ML estimates for known or invented materials

[ML-r2SCAN+U] TlMnF6 [P-1, #2], at 300 K: lattice contribution to thermal conductivity in the isotopically pure limit = 2.2 W m-1 K-1
[ML-r2SCAN meta-GGA] Th2PON [P3m1, #156], at 300 K: lattice contribution to thermal conductivity in the isotopically pure limit = 14 W m-1 K-1
[ML-r2SCAN+U] ClCuPdF6 [Imm2, #44]: effective mass of a hole (m*h) = 6 m₀
[ML-r2SCAN and HSE06] apatite-type Ba5(PO4)3Br: high-frequency dielectric constant ε∞ = 2.9